amorphous Zr53Au26Ba17Sr4 oxide / ML-r2SCAN with HSE06's shift (remark: a learned potential made the glass; this method failed a lab check) / predicted Tauc gap 3.99 eV
rhombohedral Zn₅Te₄Se in R3m, rhombohedral / ML-HSE06+D3 / predicted band gap 1.79 eV
Ta₂O₅(100)/Pd(111) interface / ML-r2SCAN+rVV10 with HSE06 band edges / electron barrier 1.12 eV
TbSmCdPtO6 in P21/c, Pt and Cd on each other's sites, charge: 0 / ML-r²SCAN / energy to exchange two nearby atoms 1.99 eV